Estimated by a model fitted to DFT

We ran estimated r²SCAN+rVV10 on a cubic LaNi2(110)/monoclinic Lu2WO6(101) stack (remark: this method failed a lab check: work of separation) and found that its work of separation is 1.9 J/m².
When I4/mcm Mo2B(001) on P6/mmm NbAu2(10-10) is calculated with estimated r²SCAN+rVV10, the work of separation is 4.7 J/m².
When the nickel(111)–pentamolybdenum trisilicide (101) interface is calculated with estimated r²SCAN+rVV10 (remark: this method has passed no lab check, and failed one on pairs that react), the work of separation is 4.3 J/m².
When C2/m Ni3Sn4(100) on R-3m HgIn(01-12) is calculated with estimated r²SCAN+rVV10, the work of separation is 2.1 J/m².